ML estimates (not simulated directly):

Q: What does ML-r2SCAN meta-GGA give for a-Hf-Al-Zr-O-N (cation ratio Hf:Al:Zr = 65:25:10, N/(N+O) = 0.63) (remark: a learned potential made the glass)?
A: The static relative permittivity is 22.6.

Task: estimate the ML-r2SCAN meta-GGA result for a-HfZrAlOx (Hf:Zr:Al = 64:22:14) (remark: a learned potential made the glass).
Answer: static relative permittivity 19.0

Task: estimate the ML-r2SCAN meta-GGA result for a-Sc-Sr-Ba-Ca-O-N (cation ratio Sc:Sr:Ba:Ca = 63:15:14:8, N/(N+O) = 0.29) (remark: a learned potential made the glass).
Answer: static relative permittivity 18.9

Task: estimate the ML-r2SCAN meta-GGA result for amorphous aluminum germanium oxide (Ge/(Al+Ge) = 0.05) (remark: a learned potential made the glass).
Answer: static relative permittivity 8.7

Q: What does ML-r2SCAN meta-GGA give for a-In–Te (39 at.% In and 61 at.% Te) (remark: a learned potential made the glass)?
A: The static relative permittivity is 20.9.

Q: What does ML-r2SCAN meta-GGA give for a-Si-Mg-O-N (cation ratio Si:Mg = 60:40, N/(N+O) = 0.76) (remark: a learned potential made the glass)?
A: The static relative permittivity is 9.7.

Q: What does ML-r2SCAN meta-GGA give for a-In–Ge–Te (14 at.% In, 39 at.% Ge and 47 at.% Te) (remark: a learned potential made the glass)?
A: The static relative permittivity is 29.6.

Q: What does ML-r2SCAN meta-GGA give for amorphous In52Sn28Bi20 oxide (remark: a learned potential made the glass)?
A: The static relative permittivity is 18.1.